These calculated values have been blurred a little, so none is exact

approximate HSE06 gives the Sc vacancy beside Al at a Sc site in cubic Sc2O3 (space group Ia-3) a distance of the 0/-3 level below the conduction band of 4 eV.
approximate HSE06 gives Sc on the Hf sublattice and Ti substituting for Hf on neighbouring sites in monoclinic HfO2 a 0/-1 level below the conduction band minimum of 4.65 eV.
approximate HSE06 gives carbon replacing an oxygen atom paired with substitutional silicon on the hafnium sublattice in HfZrO4 (space group Pc) (an ordered alloy) a distance of the +4/+2 level below the conduction band of 2.56 eV.
approximate HSE06 gives Ta occupying one Zr site in the first coordination shell of a single N atom replacing O in monoclinic ZrO2 (space group P21/c) an energy of the +3/0 transition below the conduction band bottom of 4.13 eV.
approximate HSE06 predicts that the F_C-O_i pair in 4H-SiC (remark: at or just beyond a band edge in HSE06) has a 0/-1 transition level relative to the CBM (downward) of -0.49 eV.
approximate HSE06 gives a single Si atom replacing Ga next to Fe at a site normally held by Ga in wurtzite GaN a transition level below conduction band (+1/0) of 1.43 eV.
approximate HSE06 predicts that a single Sc atom replacing Al immediately neighbouring Li substituting for Al in wurtzite AlN has a transition level below conduction band (0/-1) of 4.5 eV.
approximate HSE06 gives fluorine substituting for oxygen paired with an oxygen vacancy in bixbyite In2O3 (space group Ia-3) a CBM-referenced depth of ε(+3/+2) of 0.44 eV.
approximate HSE06 gives Sr at a site normally held by La immediately neighbouring substitutional Hf on the La site in hexagonal La2O3 a depth of the +1/0 level below the CBM of 5.01 eV.
approximate HSE06 gives the Si_Al-V_La complex in rhombohedral LaAlO3 (space group R-3c) (remark: the host may rearrange around Si_Al–v_La(+2); a lower state of Si_Al–v_La(+2) may be missing; the host may rearrange around Si_Al–v_La(+1)) a CBM-referenced depth of ε(+2/+1) of 4.89 eV.
approximate HSE06 gives a complex of Ga on the As site and a Li_i interstitial in zinc-blende GaAs (space group F-43m) a +1/0 transition level relative to the CBM (downward) of 1.2 eV.